amorphous (Ga2O3)0.587(SiO2)0.238(GeO2)0.175 by ML-r2SCAN+rVV10 (remark: a learned potential made the glass) -> E 97 GPa
amorphous Ti57Si43 oxide by ML-r2SCAN+rVV10 (remark: a learned potential made the glass) -> E 79 GPa
amorphous Ni57Zr21Ge22 by ML-r²SCAN (remark: a learned potential made the glass; the modulus is about 15% above a fully relaxed glass's) -> E 119 GPa
amorphous (SiO2)0.837(La2O3)0.099(B2O3)0.064 by ML-r2SCAN+rVV10 (remark: a learned potential made the glass) -> E 59 GPa
amorphous Pb62Ti22Cu16 by ML-r²SCAN (remark: a learned potential made the glass; the modulus is about 15% above a fully relaxed glass's) -> E 39.6 GPa
amorphous B69Sb27Sn4 oxide by ML-r2SCAN+rVV10 (remark: a learned potential made the glass) -> E 40.3 GPa
amorphous Al0.79B0.21O0.947N0.368 by ML-r2SCAN+rVV10 (remark: a learned potential made the glass) -> E 164 GPa
amorphous Y19Si25C31H25 (2.775 g/cc) by ML-r2SCAN+rVV10 (remark: a learned potential made the glass) -> E 192 GPa
amorphous Ti57Co33Si10 oxide by ML-r2SCAN+rVV10 (remark: a learned potential made the glass) -> E 109 GPa
amorphous Hf0.72Si0.28O1.217N0.522 by ML-r2SCAN+rVV10 (remark: a learned potential made the glass) -> E 145 GPa
amorphous As20Se70S10 (at.%) by ML-r2SCAN+rVV10 (remark: a learned potential made the glass) -> E 12.6 GPa
amorphous Fe74Co8Si9Ta9 by ML-r²SCAN (remark: a learned potential made the glass; the modulus is about 15% above a fully relaxed glass's) -> E 155 GPa
amorphous Ga37As28Sb35 by ML-r2SCAN+rVV10 (remark: a learned potential made the glass) -> E 49.7 GPa
amorphous Si46C44H10 (at.%, 2.149 g/cc) by ML-r2SCAN+rVV10 (remark: a learned potential made the glass) -> E 151 GPa
amorphous Ga31Nb14S55 by ML-r2SCAN+rVV10 (remark: a learned potential made the glass) -> E 50.6 GPa
amorphous Sb44B15C41 (1.773 g/cc) by ML-r2SCAN+rVV10 (remark: a learned potential made the glass) -> E 55 GPa